Estimates for ideal, clean interfaces

Calculations on Im-3m Ta(110) on P-421m AgYTe2(001) with ML-r2SCAN+rVV10 (remark: this method failed a lab check: work of separation) yield a work of separation of 1.9 J/m2. With ML-r2SCAN+rVV10, we obtain for BaMgF₄(010) grown on Ca₃WO₆(101̄) a work of separation of 0.93 J/m2. With ML-r2SCAN+rVV10, we obtain for Nb(110) on LaGaO3(010) (orthorhombic perovskite structure) (remark: this method failed a lab check: a work of adhesion's change between two substrates) a work of separation of 3.42 J/m2. With ML-r2SCAN+rVV10, we obtain for SrPd₂(111) grown on CdTe(111)A (remark: this method failed a lab check: work of separation) a work of separation of 1.42 J/m2. With ML-r2SCAN+rVV10, we obtain for Ir₂P(100) grown on Cu₂ZnGeSe₄(001) (remark: this method failed a lab check: work of separation) a work of separation of 1.95 J/m2. With ML-r2SCAN+rVV10, we obtain for Pnma Rb2ZnCl4(010) on R-3m RbYS2(10-14) a work of separation of 0.33 J/m2. Calculations on Pm-3m PrHg(110) on P6222 NbSi2(0001) with ML-r2SCAN+rVV10 yield a work of separation of 2.38 J/m2. With ML-r2SCAN+rVV10, we obtain for Er(0001) grown on BaAgSb(101̄0) (remark: this method failed a lab check: work of separation) a work of separation of 1.23 J/m2. Calculations on Tc(101̄1) grown on SrPd₅(101̄0) with ML-r2SCAN+rVV10 yield a work of separation of 4.19 J/m2. Calculations on F-43m ThNiSn(110) on Pnma LaGaO3(100) with ML-r2SCAN+rVV10 yield a work of separation of 1.82 J/m2. Calculations on Pmmn CuTe(001) on Cmcm YGe3(010) with ML-r2SCAN+rVV10 yield a work of separation of 1.45 J/m2. With ML-r2SCAN+rVV10, we obtain for NbAs₂(201̄) grown on CrI₃(0001) (remark: this method failed a lab check: work of separation) a work of separation of 0.4 J/m2. With ML-r2SCAN+rVV10, we obtain for HfTe₃(001) grown on Mg₂NF(001) (remark: this method failed a lab check: work of separation) a work of separation of 0.52 J/m2. Calculations on ZrPtGe(101) grown on Ag(111) with ML-r2SCAN+rVV10 yield a work of separation of 2.29 J/m2. With ML-r2SCAN+rVV10, we obtain for P21/c TaON(100) on Pnma Sr3SiO(010) a work of separation of 1.98 J/m2. With ML-r2SCAN+rVV10, we obtain for Ag₃Sn(100) grown on NaBr(110) (remark: this method failed a lab check: work of separation) a work of separation of 0.39 J/m2. With ML-r2SCAN+rVV10, we obtain for Pmn21 TaIrTe4(001) on P42/mnm TaO2(100) a work of separation of 0.28 J/m2. Calculations on La₂SiO₅(100) grown on NaLuS₂(0001) with ML-r2SCAN+rVV10 yield a work of separation of 0.94 J/m2. Calculations on P6/mmm YCu5(10-10) on P63/mmc Er(10-10) with ML-r2SCAN+rVV10 yield a work of separation of 3.05 J/m2. Calculations on W₂C(101) grown on RbTmO₂(0001) with ML-r2SCAN+rVV10 (remark: this method failed a lab check: work of separation) yield a work of separation of 0.56 J/m2. With ML-r2SCAN+rVV10, we obtain for P-3m1 NiTe2(0001) on P63/mmc Co(0001) a work of separation of 2.01 J/m2. Calculations on Ti₂N(110) grown on Zn₂PN₃(100) with ML-r2SCAN+rVV10 (remark: this method failed a lab check: work of separation) yield a work of separation of 2.99 J/m2. Calculations on body-centered cubic W(111) grown on RuB₂(100) with ML-r2SCAN+rVV10 yield a work of separation of 4.87 J/m2. With ML-r2SCAN+rVV10, we obtain for Au(001) on SrF₂(110) (remark: this method failed a lab check: a work of adhesion's change between two substrates) a work of separation of 0.52 J/m2.